Properties predicted by machine learning for materials that may not exist.

## TaGa3Pt4Se10F8 (P21)
ML-r2SCAN+rVV10 results
hole mass: 1.98 m_e

## a-Al₂O₃ with a largely disordered Sc₃Al overlayer, with 7 O/nm² at the interface
ML-r²SCAN results
remark: a learned potential made the glass; this method failed a lab check
effective work function: 3.14 eV

## a-SiO₂ with a crystalline Mg overlayer
ML-r²SCAN results
remark: a learned potential made the glass
unrelaxed work of separation: 1.26 J/m²

## Cs2Co3Sb3 (P63/mcm)
ML-r2SCAN+rVV10 results
estimated band gap: 0.00 eV

## MgTe₀.₆₈₇₅S₀.₃₁₂₅/Al₀.₁₂₅In₀.₈₇₅As, coherently strained to (001)-oriented GaSb
ML-HSE06 + SOC results
remark: this method failed a lab check
electron barrier from the first layer into the second: -1.42 eV

## O3 Rh1 Y1 (No. 62), Rh antisite on the Y site (Rh_{Y}), at the chemical potential limit most favorable to the defect
ML-r2SCAN with HSE06 band edges results
remark: further charges may be stable
formation energy with Fermi level in mid gap: 1.64 eV

## 36.1La₂O₃·49SiO₂·15MgO glass
ML-r²SCAN results
remark: a learned potential made the glass
formation energy: -3.40 eV/atom

## Mg1 S1 Sb1 (No. 62), Cl substitutional on S (Cl_{S})
ML-r2SCAN+rVV10 with HSE06 band edges results
remark: further charges may be stable
transition level above valence band (+1/0): 0.79 eV

## O4 Se4 Si1 Y4 (No. 12), (010) surface, from the bulk band edges
ML-r²SCAN results
ionization potential: 5.47 eV

## amorphous Sc0.6Sn0.4O1.7 on GaN
ML-r2SCAN with hybrid band edges results
remark: a learned potential made the glass; this method failed a lab check
electron barrier: 0.29 eV

## PbZrO₃ (011)/GdNbO₄ (010) interface
ML-r2SCAN+rVV10 with HSE06 band edges results
remark: 4f levels left out
valence offset (film less substrate): 1.58 eV

## NiF₂ (101) with an YGa₂ (112̄0) overlayer
ML-r2SCAN+rVV10 with HSE06 band edges results
remark: this method failed a lab check
electron barrier: 2.45 eV

## O21 Rb2 Ta8 (No. 12)
ML-r²SCAN results
hole mass: 6.7 m_e

## Zn (0001)/anti-anatase-structured Mo₂N (101)
ML-r2SCAN+rVV10 results
remark: this method failed a lab check
work of separation: 2.22 J/m²

## Ta₀.₇₄Al₀.₂₆O₀.₈₉₆N₀.₈₉₆ glass
ML-r2SCAN+rVV10 results
remark: a learned potential made the glass
Young's modulus: 148 GPa

## Cu1 La1 Ni4 (No. 65)
ML-r²SCAN results
plasma frequency: 3.62 eV

## 24.2Ta₂O₅·43.8GeO₂·18.8Y₂O₃·13.3Al₂O₃ glass
an ML model of a learned potential results
density: 5.28 g/cm³

## MnIr7 (Fm-3m), Ir and Mn on each other's sites, charge: 0
ML-r²SCAN results
energy to exchange two nearby atoms: 0.22 eV

## amorphous Si65Ba28Zr7 oxynitride with 14% N
ML-r2SCAN+rVV10 results
remark: a learned potential made the glass
Young's modulus: 68 GPa

## As1 O6 Sc1 Sn1 (No. 149)
ML-r2SCAN+rVV10, averaged at 300 K results
mean hole mass: 3.6 mₑ

## Cu1 Ga1 Se4 Si1 (No. 82)
ML-r²SCAN results
shear modulus: 27.9 GPa

## Cl16 Tb1 Tl5 Zr2 (No. 225)
ML-r2SCAN+rVV10 results
hole mass: 1.66 m_e

## Fe4B3 (C2/c), (010) surface
ML-r²SCAN results
work function: 4.52 eV

## As2 S4 Sr1 (No. 12)
ML-r²SCAN results
electronic permittivity by r2SCAN: 6.72